Within ML-r2SCAN+U, orthorhombic BaCu₂O₄ (space group Ibam, no. 72) is found to have a shear modulus of 24 GPa.
tetragonal AlMnCu₆ (space group P4/mmm, no. 123) was studied in ML-r2SCAN meta-GGA, where its shear modulus equals 54 GPa.
Within ML-r2SCAN meta-GGA, tetragonal Ta₂Ru₃Cd₂ (space group I4/mmm, no. 139) is found to have a shear modulus of 72 GPa.
In2CoGa3 (space group P4/nmm) was studied in ML-r2SCAN meta-GGA, where its shear modulus equals 28 GPa.
trigonal LiRbTiF₆ (space group P321, no. 150) was studied in ML-r2SCAN meta-GGA, where its shear modulus equals 12 GPa.
tetragonal Zr₃As (space group P4₂/n, no. 86) was studied in ML-r2SCAN meta-GGA, where its shear modulus equals 62 GPa.
Within ML-r2SCAN meta-GGA, orthorhombic Hf₂S(PS₄)₂ (space group Cmce, no. 64) is found to have a shear modulus of 12 GPa.
Within ML-r2SCAN meta-GGA, Mg2Be4InFe3N8 (space group P-3m1) is found to have a shear modulus of 112 GPa.
cubic lutetium titanate (space group Fd-3m, no. 227) was studied in ML-r2SCAN+U, where its shear modulus equals 112 GPa.
Within ML-GGA-PBEsol, rhombohedral BaSrGa₄Ni₅ (space group R32, no. 155) is found to have a shear modulus of 35 GPa.
Mg6Al14ZnGe2Ir5Os8 (space group P4mm) was studied in ML-r2SCAN meta-GGA, where its shear modulus equals 107 GPa.
Within ML-r2SCAN meta-GGA, InGa2AlTe6 (space group C2/m) is found to have a shear modulus of 11 GPa.